Neural-network predictions for real and hypothetical materials (not simulated directly):

With ML-hybrid DFT (HSE06), we obtain for the GaNa3PSe6 (111) surface (No. 10) (from the bulk band edges) a VBM depth below vacuum of 5.6 eV.

With ML-r2SCAN with hybrid band edges, we obtain for Nb0.9Hf0.1O2.45 on top of InAs (remark: a learned potential made the glass; this method failed a lab check) a conduction-band offset ΔEc (insulator minus the semiconductor) of 2.1 eV.

Calculations on Hf2Mg3Ti3Sn6O25 (P-1) with ML-DFT (r2SCAN) (remark: without LO-TO splitting) yield an ω_max(Γ) of 780 cm^-1.

Calculations on Ca_i migration in cubic antiperovskite Ca3OSi (ion charge: 2, path: the easiest) with ML-r2SCAN on a learned potential's paths yield a migration barrier of 0.3 eV.

Calculations on CaF7Ta (No. 164) (at 300 K) with ML-DFT (r2SCAN) yield a lattice thermal conductivity κ_pure of isotopically pure material of 1.3 W m⁻¹ K⁻¹.

With ML-DFT (r2SCAN), we obtain for Sc0.65Si0.24Zr0.11O1.675 glass (remark: a learned potential made the glass) a dielectric constant κ (static) of 15.

Calculations on Lu2In4O9 (P-3c1) with ML-HSE06, on the structure from r2SCANh yield a high-frequency dielectric constant (HSE06) of 4.0.

With ML-r2SCAN+rVV10, we obtain for Cu4Fe3Ni3S8 (No. 8) a predicted Eg of 0.0 eV.

With ML-DFT (r2SCAN), we obtain for Cs2Mn2P6O18·8H2O (P-1) an average electron effective mass of 0.5 m₀.

Calculations on Cl7FeFr3 (No. 127) with ML-r2SCAN+U+rVV10 yield an average electron effective mass of 5 m₀.

With ML-r2SCAN+rVV10 with HSE06 band edges, we obtain for cubic ScNiSb(100) grown on monoclinic PbTi3O7(100) a valence band offset Ev(film) − Ev(substrate) of 2.8 eV.

With ML-DFT (r2SCAN), we obtain for HfMo2 (No. 227) a ΔHf of -0.2 eV atom⁻¹.

Calculations on the Ca3OZn (110) surface (No. 221) with ML-DFT (r2SCAN) yield a surface energy of 0.7 J/m^2.

With ML-HSE06+SOC, we obtain for Si0.9375Sn0.0625/Ga on Si0.6875Ge0.3125(001) (remark: this method failed a lab check) a conduction band offset Ec(second layer) − Ec(first layer) of 0.4 eV.

With ML-r2SCAN+rVV10, we obtain for bilayer PdSeS (remark: this method failed a lab check) a work of adhesion of 0.41 J/m^2.

With ML-DFT (r2SCAN), we obtain for the YIr/InAs(001) contact an interfacial energy per unit area (γ_int) of -0.3 J/m^2.

Calculations on K2N3Sc2 (No. 12) with ML-DFT (r2SCAN) yield a ΔHf of -1.0 eV atom⁻¹.

Calculations on Cl17ILa2Li2Lu2Rb4 (No. 225) with ML-r2SCAN+rVV10 yield an average electron effective mass of 14 m₀.

With ML-DFT (r2SCAN), we obtain for C2O16Sc2SiSr7 (No. 14) a predicted Eg of 4.5 eV.

With ML-r2SCAN+rVV10, we obtain for Al(111) on Sc2O3(110) (bixbyite structure) (remark: this method failed a lab check) an interfacial work of separation of 1.1 J/m^2.

Calculations on KB2Cl8 (C2/m) with ML-r2SCAN+U+rVV10 yield an average electron effective mass of 9 m₀.

With ML-r2SCAN+rVV10 with HSE06 band edges, we obtain for Se on As's site in CdAlAsSe (R3m) (remark: further charges may be stable) a (0/+) donor level above the valence band of 2.0 eV.

With ML-DFT (r2SCAN), we obtain for the Ti–Mn antisite pair in Mn4Ti11 (No. 121) (charge: 0) a formation energy of a close antisite pair of 0.3 eV.

With ML-r2SCAN+rVV10, we obtain for Mg0.52Al0.32B0.16OxNy glass (N/(N+O) = 0.64) (remark: a learned potential made the glass) an E_form of -1.8 eV atom⁻¹.

Calculations on the O6PdSr4 (12-32) surface (No. 167) with ML-DFT (r2SCAN) yield a surface energy of 1.2 J/m^2.

Calculations on the AlAuSi (100) surface (No. 5) with ML-DFT (r2SCAN) yield a vacuum work function of 4.6 eV.

Calculations on BaDy2NiSr (No. 123) with ML-DFT (r2SCAN) (remark: 4f levels left out) yield a predicted Eg of 0.0 eV.

Calculations on amorphous Zr66Hf28Al6 oxynitride with 50% N with ML-r2SCAN with HSE06's shift (remark: a learned potential made the glass; this method failed a lab check) yield a predicted Tauc optical gap of 3.1 eV.

Calculations on FeSb3Sr3 (No. 62) with ML-r2SCAN+rVV10 yield a predicted Eg of 0.3 eV.

Calculations on dilute-limit Sr incorporation in 3C-Ag with ML-DFT (r2SCAN) yield a solution energy relative to the elemental solute of 0.2 eV.

Calculations on CdMg6Se9Zn2 (No. 71) with ML-r2SCANh yield an ε_inf of 6.4.

Calculations on the Y5Si3/SiGe(001) contact with ML-DFT (r2SCAN) yield an interfacial energy per unit area (γ_int) of 0.1 J/m^2.